Output of a DFT surrogate for possibly hypothetical materials (not calculations).

ML-r2SCAN with HSE06 band edges gives bromine incorporated on the selenium sublattice (Br_Se) in RbCrSe2 (R3m, no. 160) (remark: further charges may be stable) a (1+/0) donor level above the valence band of 1.53 eV.
ML-r2SCAN+rVV10 predicts that H13C17N4O2 (P-1) has a formation enthalpy of -0.04 eV/atom.
ML-r2SCAN predicts that glassy W0.72Si0.28 (remark: a learned potential made the glass) has a ΔE_form of 0.18 eV/atom.
ML-r2SCAN predicts that amorphous Si46Al23Sc21La10 oxynitride with 11% N (remark: a learned potential made the glass) has an energy of formation per atom of -2.99 eV/atom.
ML-r2SCAN gives Nb0.38Ga0.33Si0.29O2.02 glass (remark: a learned potential made the glass) an ε(0) of 10.1.
ML-r2SCAN predicts that TiAlCuAg3Au7 (F-43m, no. 216) has a plasma frequency of 4.46 eV.
ML-r2SCAN predicts that Tm2In3Ge5 (P21/c, no. 14) has a modulus of rigidity (G) of 34.2 GPa.
ML-r2SCAN gives Sc2VO4(PO4) (I-4m2, no. 119) (remark: without LO-TO splitting) a highest optical phonon frequency at Γ of 1049 cm-1.
ML-r2SCAN+rVV10 gives trigonal MgI2(0001) on a hexagonal ZnO(10-10) substrate (remark: this method failed a lab check) a W_sep of 0.36 J/m2.
ML-r2SCAN+rVV10 predicts that Ti0.42Si0.32Al0.26O1.87 glass (remark: a learned potential made the glass) has a Young's modulus E of 95 GPa.
ML-r2SCAN predicts that a (110) slab of Sr2Mg5In3 (Ibam, no. 72) has a r2SCAN-calculated adsorption energy E_ads for CO of -0.84 eV.
ML-r2SCAN predicts that a Hf5Ga3 contact on BeTe(110) has an interfacial energy of 0.50 J/m2.
ML-r2SCAN gives a dilute Hf solute in body-centered cubic vanadium a solution energy referenced to the solute's elemental chemical potential of 0.93 eV.
ML-r2SCAN+rVV10 gives PtTe2 monolayer contacted by Nb2CS2 a work of separation without relaxation of 0.36 J/m2.
ML-r2SCAN+rVV10 predicts that Tl3LaU2Te6 (C2/m, no. 12) has a valence-band hole effective mass of 2.54 mₑ.
ML-r2SCAN predicts that LaY2Ag (P4mm, no. 99) has a bulk modulus B of 43.8 GPa.
ML-r2SCAN predicts that Ba4PrAlCu5 (P-6m2) has a plasma frequency of 2.60 eV.
ML-r2SCAN+rVV10 predicts that MgGa2Te3Se (P1, no. 1) has a valence-band hole effective mass of 0.66 mₑ.
ML-r2SCAN gives a dilute Al solute in α-chromium a solution energy referenced to the solute's elemental chemical potential of -0.40 eV.
ML-r2SCAN gives Sn5Se7 (C2/m, no. 12) a bulk modulus B of 26.6 GPa.
an ML model of a dielectric-dependent hybrid + spin-orbit coupling gives the KTa0.75Sb0.25O3/Ba0.5Pb0.5Hf0.25Ti0.75O3 heterojunction, pseudomorphic on PrScO3(001) (remark: this method failed a lab check) a band offset VBM(KTa0.75Sb0.25O3) − VBM(Ba0.5Pb0.5Hf0.25Ti0.75O3) of -0.88 eV.
ML-r2SCAN predicts that a (010) slab of Cu2InTi2As3Sn2 (Imm2, no. 44) has a work function of 4.41 eV.
ML-r2SCAN predicts that Ho2CuB4O10 (Pc) (at 300 K) has an isotope-pure lattice thermal conductivity (LTC) of 6.4 W m-1 K-1.
ML-r2SCAN+rVV10 gives Nb3VC3 (C2/m, no. 12) a bulk modulus B of 254 GPa.